Surrogate-model predictions

With ML-HSE06, we obtain for the Li_i-Li_i complex in C (Fd-3m) (remark: shallow levels aren't counted) a +1/0 level relative to the VBM of 2.82 eV. With ML-predicted HSE06, we obtain for the Be_Ga-Zr_In complex in crystalline InGaZnO4, with Ga and Zn ordered in rows an energy lowering upon pairing, Be_Ga(+1) + Zr_In(+1) → Be_Ga–Zr_In(+2) of -0.12 eV. With ML-HSE06, we obtain for a single O vacancy paired with Se at a site normally held by O at nearest-neighbour distance in ferroelectric orthorhombic HfO2 a binding energy (positive if they attract) (Se_O(-2) + v_O(-2) → Se_O–v_O(-4)) of 0.98 eV. Calculations on Ni migration by the interstitial mechanism in SrTiO3 (I4/mcm) (tetragonal, charge +2) with ML-r2SCAN yield a diffusion barrier of 1.97 eV.